Estimated by a model fitted to DFT

According to surrogate r2SCAN+rVV10, a P6_3/mmc magnesium(0001)/Fm-3m lead selenide (111) junction (remark: this method failed a lab check: work of separation) has an interfacial work of separation of 0.4 J m-2.